W5Ni4 (I4/mmm) | ML-r2SCAN | ε″ (interband, 3 eV) 24.3